Estimates, from a fitted model

For each compound: ML-estimated band gap [electron volts]; ML-estimated bulk modulus [GPa]; ML-estimated dielectric constant; ML-estimated volume per atom [Å³]; ML-estimated Debye temperature [kelvins]
B0.3C0.7, 1.83, 142, 7.3, 9.09, 880
Ca0.2Sr1.8Fe2O5, 2.08, 132, 19.9, 13.11, 450
Sr1.95La0.05FeNbO6, 2.13, 163, 43.0, 12.56, 480
HPb0.95Ba0.05IO, 3.13, 23.5, 18.0, 21.7, 140
Sr2Al4CuSeS8, 3.23, 52, 9.7, 22.2, 320
CdGa4As4S, 1.43, 72, 12.6, 23.1, 300
MoSe1.82S0.18, 1.54, 48.9, 13.9, 19.84, 260
Cs2AgSbF6, 3.86, 37.5, 9.6, 20.0, 190